# ML estimates for real and hypothetical materials

Within ML-DFT-r2SCAN, Rb2IrH7 (space group C2/c) is found to have a hole effective mass of 12.6 m0.
the Al<sub>2</sub>SeS homobilayer was studied in ML-r²SCAN+rVV10 (remark: this method failed a lab check), where its work of adhesion equals 0.229 J/m2.
Within ML-DFT-r2SCAN, MoZnTiN<sub>4</sub> (space group P3m1, #156) (remark: without LO-TO splitting) is found to have a maximum zone-center phonon frequency (no LO-TO splitting) of 852 cm-1.
the KMgF<sub>3</sub>(100)/RbSmO<sub>2</sub>(0001) heterojunction was studied in ML-r²SCAN+rVV10 with HSE06 band edges (remark: 4f levels left out), where its hole barrier from KMgF<sub>3</sub> into RbSmO<sub>2</sub> equals -6.61 eV.
Mo and Si on each other's sites in Si3Sn3Mo5Ru5 (space group Pnnm) (charge: 0) was studied in ML-DFT-r2SCAN, where its E<sub>f</sub> (close antisite pair) equals 1.37 eV.
Cs2TlIrF6 (space group Fm-3m) was studied in ML-DFT-r2SCAN (remark: without LO-TO splitting), where its maximum zone-center phonon frequency (no LO-TO splitting) equals 554 cm-1.
Within ML-DFT-r2SCAN, the (10-12) surface of Sc3Rh2Zn (space group P-3m1) is found to have a surface formation energy of 1.51 J/m2.
non-crystalline Ge<sub>0.69</sub>Mg<sub>0.26</sub>Sc<sub>0.05</sub>O<sub>1.715</sub> was studied in ML-DFT-r2SCAN (remark: a learned potential made the glass), where its formation energy per atom equals -2.35 eV per atom.
Within ML-optB86b-vdW, AlNaRb<sub>2</sub>As<sub>2</sub> (space group Ibam, #72) is found to have an E<sub>f</sub> of -0.63 eV per atom.
Nb<sub>2</sub>LiPS<sub>10</sub> (space group C2/c, #15) was studied in ML-r²SCAN+rVV10, where its bulk modulus K equals 22.2 GPa.
Within ML-r²SCAN+rVV10, the Pt<sub>2</sub>Si(101)/AgCu<sub>2</sub>PS<sub>4</sub>(010) interface (remark: this method failed a lab check) is found to have an interfacial work of separation of 0.97 J/m2.
Within ML-r²SCAN with HSE06 band edges, a Cr dopant on a Cu site (Cr<sub>Cu</sub>) in Zn<sub>2</sub>Cu<sub>2</sub>Ca<sub>3</sub>As<sub>4</sub> (space group P-3m1, #164) (remark: further charges may be stable) is found to have a (0/+) CTL above the VBM of 0.01 eV.
Within ML-r²SCAN+rVV10, the ZrGe(001)/TiAl(110) interface (remark: this method failed a lab check) is found to have an interfacial work of separation of 2.54 J/m2.
Within ML-DFT-PBEsol, Au<sub>4</sub>Pd<sub>4</sub>CoMnBa<sub>16</sub> (space group Cm, #8) is found to have an electron-phonon resistivity at 300 K of 109 μΩ·cm.
The (001) surface of Y4Au2O (space group I4/mmm) was studied in an ML model of the study of adsorption in HSE06+D4 (starting from r²SCAN's structures), where its E<sub>ads</sub> of CO (HSE06+D4) equals -1.88 eV.
A Fe dopant on a Hf site (Fe<sub>Hf</sub>) in ferroelectric orthorhombic HfO<sub>2</sub> was studied in ML-DFT-HSE06 (remark: further charges may be stable), where its (−/0) CTL above the VBM equals 0.78 eV.
amorphous Zn55Ge28Hf10Sn7 oxide was studied in ML-r²SCAN+rVV10 (remark: a learned potential made the glass), where its formation energy per atom equals -1.92 eV per atom.
Within ML-DFT-r2SCAN, a (01-12)-oriented surface of Ta<sub>2</sub>CSe<sub>2</sub> (space group R-3m, #166) is found to have a surface formation energy of 0.82 J/m2.
the Ag(110)/BaTi<sub>2</sub>O<sub>5</sub>(10-1) interface was studied in ML-r²SCAN+rVV10 (remark: this method failed a lab check), where its interfacial work of separation equals 0.86 J/m2.
non-crystalline Te<sub>0.59</sub>Hf<sub>0.41</sub>O<sub>2</sub> was studied in ML-DFT-r2SCAN (remark: a learned potential made the glass), where its static relative permittivity equals 16.9.
Within ML-r²SCAN+U, Tm2ZnMnO6 (space group P2_1/c) (300 K) is found to have an isotopically pure κ<sub>ph</sub> of 4.9 W/mK.
YAl3V4O16 (space group C222) was studied in ML-DFT-r2SCAN, where its G equals 67 GPa.
MgLaLiB<sub>2</sub>N<sub>4</sub> (space group Aea2, #41) was studied in ML-DFT-r2SCAN, where its ε<sub>elec</sub> from r2SCAN equals 4.87.
RhLa<sub>2</sub>Te (space group P2<sub>1</sub>/m, #11) was studied in ML-r²SCAN+rVV10, where its Drude plasma frequency equals 2.89 eV.
CoTc<sub>3</sub> (space group P6<sub>3</sub>/mmc, #194) was studied in ML-PBEsol with spin–orbit coupling, where its electron-phonon resistivity at 300 K equals 23.6 μΩ·cm.
Within ML-DFT-PBEsol, ZrIn<sub>3</sub>Te<sub>2</sub>Pd<sub>5</sub>Ru (space group Amm2, #38) is found to have an electron-phonon resistivity at 300 K of 44.9 μΩ·cm.
Within ML-r²SCAN+rVV10 with HSE06 band edges, monolayer BiOI on ZrSiTe (remark: this method failed a lab check) is found to have an electron injection barrier of 0.10 eV.
amorphous Ge61As17P5Fe17 was studied in ML-DFT-r2SCAN (remark: a learned potential made the glass), where its static relative permittivity equals 22.9.
CsRbPtTl2Sn4 (space group P4/nmm) was studied in ML-r²SCAN+rVV10, where its bulk modulus K equals 24.1 GPa.
Within ML-DFT-r2SCAN, the (10-2) surface of CuCoS4 (space group P2/m) is found to have an E<sub>ad</sub> of H using r²SCAN of -0.30 eV.
Interstitial Zn diffusion in BiZn<sub>2</sub>O<sub>6</sub>P (space group Pnma, #62) (ion charge: 2, path: the easiest) was studied in ML-r²SCAN on a learned potential's paths, where its migration energy equals 0.52 eV.
the TaS<sub>2</sub>/1L-SnSe<sub>2</sub> junction was studied in ML-r²SCAN+rVV10 with HSE06 band edges (remark: this method failed a lab check), where its electron injection barrier equals 0.92 eV.